Estimates, from a fitted model

Table. ML-estimated transverse speed of sound [km/s].
FeBrO: 2.2
BeBCl5: 1.9
BaSnP2 (I-42d, No. 122): 2.3
Cu0.08Ni0.92: 3.1
Sr3Fe2Si3H4O14: 3.4
Bi0.21Sb1.79Te3: 1.7
Ag9Ta2Si3Te20Ga3: 1.4
B4Te: 4.5
Tm3Ti6Ge5: 2.9
Ti0.01Zr0.99N0.935: 4.8
Mg1.4Sb0.6Ge0.44Pb0.55Bi0.01: 1.8